Properties predicted by machine learning for possibly hypothetical materials.

We ran ML-r2SCAN+rVV10 with HSE06 band edges on YAlO3 (010) covered by TiN (001) and found that its electron barrier is 3.10 eV.